Surrogate-model predictions

| Formula | Case | Theory | Remark | Transition level above valence band (-3/-4) [eV] |
|---|---|---|---|---|
| monoclinic HfO2 | Fe_Hf-V_Hf complex | surrogate HSE06 | shallow levels aren't counted | 2.4 |